{"formula": "Sr4TiO6", "sg": "R-3c", "case": "at 300 K", "xc": "ML-r²SCAN", "lattice thermal conductivity of a polycrystal with 100 nm grains [W m-1 K-1]": 2.5}
{"formula": "apatite-type Ba5ClO12P3", "case": "calculated at 300 K", "xc": "ML-r²SCAN", "lattice thermal conductivity of a polycrystal with 100 nm grains [W m-1 K-1]": 1.0}
{"formula": "digallium pentatelluride", "sg": "Cc", "case": "calculated at 300 K", "xc": "ML-r²SCAN+rVV10", "lattice thermal conductivity of a polycrystal with 100 nm grains [W m-1 K-1]": 1.5}
{"formula": "AsLa3S6", "sg": "Cmc2_1", "case": "calculated at 300 K", "xc": "ML-r²SCAN+rVV10", "lattice thermal conductivity of a polycrystal with 100 nm grains [W m-1 K-1]": 1.0}